SrCa3Mg (Pm-3m), (111) surface
functional: an ML model of the study of adsorption in HSE06+D4 (starting from r2SCAN's structures)
E_ads of NH₃ (HSE06+D4): -0.87 eV

orthorhombic SnCo₂Dy (001) (Pmma)
functional: ML-r2SCAN
fluorine adsorption energy calculated with the r²SCAN functional: -2.16 eV

tetragonal In₃Sc₂Zr₁₁Hf₄ (110) (P4̄2₁m)
functional: an ML model of the study of adsorption in HSE06 (starting from r2SCAN's structures)
HSE06 adsorption energy of CO: -3.57 eV

cubic ScN (110) (Pm3̄m)
functional: ML-r2SCAN
sulfur adsorption energy calculated with the r²SCAN functional: -1.49 eV